ML estimates for possibly hypothetical materials:

| Compound | Space group | Functional | Predicted band gap [eV] |
|---|---|---|---|
| Sc3GeTe2 | Immm | ML-HSE06 hybrid DFT | 0.00 |